Surrogate-model predictions

1. SiC, -3 state of vacancy-assisted Mn on C sites (with V_C), 4H: ML-r2SCAN activation energy for migration 4.15 eV
2. monoclinic HfO2, Au on interstitial sites with charge +1: surrogate r2SCAN migration energy 2.14 eV